These calculated values have been blurred a little, so none is exact.

The approximate DFT-r2SCAN result for the migration barrier (in all three dimensions) of diffusion of germanium-site oxygen via germanium vacancies in Ge (Fd-3m, diamond-cubic, neutral) (remark: At the lowest form or the saddle a carrier is only weakly bound, and spreads over much of the supercell) is about 1.2 eV.
Within approximate DFT-r2SCAN, the shift of the band offsets (In0.5Al0.5As less In0.5Ga0.5As) for bismuth substituted for arsenic at the interface of In0.5Al0.5As grown on In0.5Ga0.5As(001) (at a coverage of 1.44 × 10¹⁴ atoms cm⁻²) comes to about -0.02 eV.
For the AgTaO3–BiAlxSc1−xO3 (x = 0.25) heterointerface, coherently strained to (001)-oriented AgTaO3 (remark: this method failed a lab check: barrier for electrons), the electron barrier from the first layer into the second at the approximate dielectric-dependent hybrid+SOC level of theory is 0.30 eV.
Approximate LDA (Quantum ESPRESSO, on a learned potential's structure) segregation energy per defect for a (11-22) grain boundary in Ru with C in hole 2 and C in hole 3: -1.03 eV.
The hole barrier obtained with approximate r2SCAN with HSE06 band edges for the LaRh2/ZnO (10-10) interface (remark: this method failed its lab check) is about 2.8 eV.
The approximate DFT-r2SCAN prediction for the upper bound on the migration barrier (within the (0 1 0) plane) of migration of the lithium interstitial in HfO2 (Pca2_1, polar orthorhombic, +1 charge state) is about 1.6 eV.
As for an interfacial Mg_Ge or Mg_Si defect in the Ge/Si(111) heterostructure (at a coverage of 1.95 × 10¹⁴ atoms cm⁻²), the partition energy (inside Ge less inside Si) with approximate DFT-r2SCAN comes out at -0.96 eV.
Modelling migration of the phosphorus interstitial in Y3Al5O12 (Ia-3d, garnet, -1 charge state) (remark: In r2SCAN a form with the displaced host atom further from the guest, or the host further rearranged, lies up to 0.3 eV below the lowest compact form) with approximate DFT-HSE06, one finds that the migration barrier (in all three dimensions) is about 0.89 eV.
Checked the approximate DFT-HSE06 segregation energy (from the interior of Ge) for Te substituting for Ge at the interface between GaAs and the Ge(001) substrate (at a coverage of 1.55 × 10¹⁴ atoms cm⁻²) and got about -0.3 eV.
In approximate r2SCAN+rVV10 with HSE06 band edges, the hole barrier from the lower sheet into the upper associated with ZrSeS on Mo0.25W0.75Se2 (remark: this method failed a lab check: barrier for holes) is about 1.1 eV.
For the valence offset (film less substrate) of Pm-3m ScF3(110) on R-3m KPrO2(0001) (remark: 4f levels left out), approximate r2SCAN+rVV10 with HSE06 band edges yields about -7.37 eV.
The predicted binding energy (positive if they attract) (between neutral defects) for the Al_Hf-Lu_Hf complex in m-HfO2 (remark: the host may rearrange around Al_Hf–Lu_Hf(0)), using approximate DFT-HSE06, is 1.3 eV.
